Calculated results with some random noise added

diamond (C), one Al atom in place of a host C atom with As on the C sublattice as its nearest neighbour; approximate HSE06 (remark: at or just beyond a band edge in HSE06); transition level above valence band (0/-2): 5.59 eV
β-Si3N4, nearest-neighbour pair of one C atom in place of a host N atom and O on the N sublattice; approximate HSE06 (remark: C_N–O_N(-1) has rearranged away from the named sites; the host may rearrange around C_N–O_N(-1)); (0/-1) level measured from the valence band maximum: 4.85 eV